Machine-learning estimates, not calculations

{"formula": "rutile TiO2", "case": "Be_i defect adjacent to the N_i defect", "xc": "ML-predicted HSE06", "binding energy (positive if they attract) (Fermi level at mid-gap) [eV]": 0.32}
{"formula": "zinc-blende CdTe", "case": "substitutional Ge on the Cd sublattice next to a Sr atom occupying a Cd site", "xc": "ML-estimated HSE06", "energy released by the reaction Ge_Cd(+2) + Sr_Cd(0) → Ge_Cd–Sr_Cd(+2) [eV]": 0.16}
{"formula": "diamond cubic Si", "sg": "Fd-3m", "case": "Ag_Si-K_i complex", "xc": "ML-HSE06", "neutral binding energy [eV]": 1.19}
{"formula": "diamond-cubic Ge", "case": "Te_Ge-Te_Ge complex", "xc": "surrogate HSE06", "binding energy when E_F lies at the valence band's top [eV]": -1.63}
{"formula": "beta-Ga2O3", "sg": "C2/m", "case": "Li_i-Li_i complex", "xc": "ML-predicted HSE06", "complex binding energy with E_F at the conduction band's bottom [eV]": -0.19}
{"formula": "polar orthorhombic HfO2", "case": "substitutional Lu on the Hf site in the first coordination shell of one Ni atom in an interstitial position", "xc": "ML-HSE06", "binding energy for all-neutral constituents [eV]": 3.08}
{"formula": "zinc-blende SiGe", "case": "B occupying one Ge site and interstitial Li on neighbouring sites, an ordered alloy", "xc": "ML-estimated HSE06", "pair binding energy at total charge 0 [eV]": 0.3}
{"formula": "alpha-SnO", "sg": "P4/nmm", "case": "nearest-neighbour configuration of substitutional Ti on the Sn site and In on the Sn sublattice", "xc": "ML-estimated HSE06", "binding energy in the neutral charge state [eV]": 0.07}